Calculated results with some random noise added

Crystal & Space group & System & Method & Remark & Result \\
\hline
bixbyite Y2O3 & - & nearest-neighbour configuration of an empty Y lattice site and Hf at a site normally held by Y & approximate HSE06 & the host may rearrange around Hf_Y–v_Y(+1) & energy of the +1/-2 transition above the valence band top 1.34 eV \\
fluorite CaF2 & - & nearest-neighbour pair of a single La atom replacing Ca and a vacancy left by a missing Ca atom & approximate HSE06 & - & 0/-1 level relative to the VBM 0.74 eV \\
c-Si & - & substitutional Zn on the Si site and one Sb atom in place of a host Si atom on neighbouring sites & approximate HSE06 & at or just beyond a band edge in HSE06 & +1/0 thermodynamic level below the CBM 1.37 eV \\
3C-SiC & - & Al on Si's site next to a vacancy of C & approximate HSE06 & Al_Si(0) may not be converged & binding energy in the neutral charge state 3.02 eV \\
HfO2 & Pca21 & P interstitial, q = -1, polar orthorhombic & approximate HSE06 & - & diffusion barrier (along [1 0 0]) 0.47 eV \\
ZrO2 & P42/nmc & migration of interstitial Zn, tetragonal, charge +2 & approximate r2SCAN & r2SCAN's barrier changed by +0.35 eV from the smaller supercell to the larger, so it may not be converged in the cell's size; With this defect the whole of the smaller supercell can distort from the tetragonal structure, and fall in r2SCAN by 0.3 eV; The lowest form's or the saddle's largest moves, in the smaller cell and then in HSE06, add up to over 0.8 Å, so HSE06's value is less sure & hopping barrier for long-range diffusion (in all three dimensions) 2.56 eV \\
quartz-type GeO2 & - & N on the O site beside substitutional Hf on the Ge sublattice & approximate HSE06 & - & +1/0 thermodynamic level (from VBM) 1.75 eV \\
C-type Sc2O3 & - & Al on Sc's site next to N on O's site & approximate HSE06 & - & neutral complex dissociation energy 0.22 eV \\
2H-AlN & - & first-neighbour pair formed by substitutional C on the N site and a single O atom replacing N & approximate HSE06 & C_N(+5) may not be converged & binding energy (positive if they attract) (Fermi level at the valence band's top) -0.79 eV \\
ZnS & F-43m & -2 state of the Ni_Zn–V_Zn complex, zinc-blende, unpaired electrons: 2 & approximate HSE06 & - & rate-limiting migration barrier (in all three dimensions) 1.11 eV \\
Hf0.5Zr0.5O2 in hafnia's polar orthorhombic form, with Hf and Zr in alternate (001) planes & - & substitutional Al on the Zr site in the first coordination shell of Si at a site normally held by Hf & approximate HSE06 & some electrons of Al_Zr–Si_Hf(-2) may be the host's own & -1/-2 thermodynamic level (from VBM) 5.36 eV \\
BN & F-43m & V_B defect and the N vacancy side by side & approximate HSE06 & v_B(-3) may not be converged; v_N can rearrange into a lower defect & energy released by the reaction v_B(-3) + v_N(+1) → v_B–v_N(-2) 4.16 eV \\
tetragonal SrTiO3 & - & La on the Sr sublattice with F on the O sublattice as its nearest neighbour & approximate HSE06 & sensitive to the host's soft mode; the perfect host can distort, which the reference lacks & binding energy evaluated at the host's own trapped hole's level -0.11 eV \\
beta-Ga2O3 & - & complex of a N_O substitution and substitutional N on the O sublattice & approximate HSE06 & - & thermodynamic charge transition level (0/-2) from the valence band 4.27 eV \\
bulk 2H-MoS2 & - & N_S-Ta_Mo pair & approximate HSE06 & - & pair binding energy for a Fermi level at the valence band's top 0.62 eV \\
hexagonal La2O3 & - & 0 state of diffusing Zn interstitials & approximate HSE06 & - & migration barrier (within the (0 0 1) plane) 0.77 eV \\
zinc-blende GaAs & - & 1NN complex of an empty Ga lattice site with Mg substituting for Ga & approximate HSE06 & Mg_Ga–v_Ga(0) can rearrange into a lower defect; the host may rearrange around Mg_Ga–v_Ga(0); Mg_Ga–v_Ga can rearrange into a lower defect; v_Ga can rearrange into a lower defect & neutral complex dissociation energy 1.29 eV \\
wurtzite GaN & - & F in place of one N atom paired with a Ga vacancy & approximate HSE06 & - & binding energy for F_N(+2) + v_Ga(0) → F_N–v_Ga(+2) 1.71 eV \\
β-Si3N4 & - & Si vacancy paired with an extra, interstitial H atom & approximate HSE06 & the host may rearrange around v_Si–H_i(0); v_Si can rearrange into a lower defect & neutral binding energy 5.6 eV \\
HfSiO4 & I41/amd & vacancy-mediated F diffusion, zircon-type, on O's site, paired with a vacancy of O, charge +3 & approximate HSE06 & The guest and the vacancy have formal charges of one sign, so they may repel, and be kept together only by the definition; The r2SCAN search in 324 sites also met a path whose top is at only about 1.7 eV & kinetic barrier to long-range diffusion (in all three dimensions) 2.62 eV \\
Ge-I & - & As on Ge's site next to P on Ge's site & approximate HSE06 & - & depth of the +2/+1 level below the CBM 0.44 eV \\
anatase TiO2 & I41/amd & complex of Nb occupying one Ti site and Y substituting for Ti at nearest-neighbour separation & approximate HSE06 & the host may rearrange around Nb_Ti–Y_Ti(+2) & energy of the +2/+1 transition above the valence band top 0.91 eV \\
rhombohedral LaAlO3 & - & Mg on Al's site next to N on O's site & approximate HSE06 & Mg_Al–N_O(+1) has rearranged away from the named sites; the host may rearrange around Mg_Al–N_O(+1) & +2/+1 level relative to the VBM 0.89 eV \\
Y3Al5O12 & - & Ge_i carrying total charge +4, garnet & approximate r2SCAN & r2SCAN's barrier changed by -0.59 eV from the smaller supercell to the larger, so it may not be converged in the cell's size; In r2SCAN a form with the displaced host atom further from the guest, or the host further rearranged, lies up to 0.6 eV below the lowest compact form & long-range migration barrier (in all three dimensions) 1.21 eV \\